Within ML-r2SCAN, Hf2MgIn (P4/mmm) is found to have an estimated band-gap energy of 0.00 eV.
Within ML-r²SCAN+rVV10, In4Bi2Se9 (P2/m) is found to have an estimated band-gap energy of 1.07 eV.
Within ML-r²SCAN+rVV10, La6Mg23P (Fm-3m) is found to have an estimated band-gap energy of 0.00 eV.
Within ML-r²SCAN+rVV10, Al5Cu3PSe12 (P-43m) is found to have an estimated band-gap energy of 0.00 eV.
Ti2Ir2PdZnIn2 (P-4m2) was studied in ML-r2SCAN, where its estimated band-gap energy equals 0.00 eV.
Within ML-r²SCAN+rVV10, Cu2HfRuS5 (Cm) is found to have an estimated band-gap energy of 0.00 eV.
Ca4Fe8SbAs4N3 (Cc) was studied in ML-r²SCAN+rVV10, where its estimated band-gap energy equals 0.04 eV.
Within ML-r²SCAN+rVV10, Pb15PdS48 (Cm) is found to have an estimated band-gap energy of 0.50 eV.
Within ML-r2SCAN, RbGaO2 (Fd-3m) is found to have an estimated band-gap energy of 3.54 eV.
Ho2CoPt (Pmc21) was studied in ML-r2SCAN (remark: 4f levels left out), where its estimated band-gap energy equals 0.00 eV.
Within ML-r²SCAN+rVV10, RbAuTe (Pmma) is found to have an estimated band-gap energy of 1.22 eV.
SrZn2SnGe (I4mm) was studied in ML-r2SCAN, where its estimated band-gap energy equals 0.00 eV.